crystal	symmetry	method	result
Bi3 Li2 Rb1 Se6	#12	ML-r2SCAN+rVV10	hole effective mass mh* 0.71 m₀
C4 La1 Pa3	#123	ML-PBEsol	B0 160 GPa